crystal  symmetry  theory  ion-clamped dielectric constant
K3Al2(PO4)3  Cmcm  ML-r2SCAN+U  2.32